GaP0.375Sb0.625/GaAs0.5Sb0.5 on InP(001)
functional: ML-HSE06 + SOC
remark: this method failed a lab check
ΔEv (GaP0.375Sb0.625 relative to GaAs0.5Sb0.5): 0.02 eV

interface of Ge1−xSnx (x = 0.125) with Si1−xGex (x = 0.6875) on a (001) Si0.75Ge0.25 substrate
functional: ML-HSE06 + SOC
remark: this method failed a lab check
ΔEv (Ge0.875Sn0.125 relative to Si0.3125Ge0.6875): 0.59 eV